Estimated by a model fitted to DFT

crystal; method; separation work [J/m²]
film of tetragonal tungsten disilicide (110) on orthorhombic vanadium monoboride (001); surrogate r2SCAN+rVV10; 4.9
film of hexagonal AuSn (0001) on cubic LaMg2 (111); surrogate r2SCAN+rVV10; 3
film of fcc gold (111) on tetragonal niobium phosphide (103); surrogate r2SCAN+rVV10; 1.9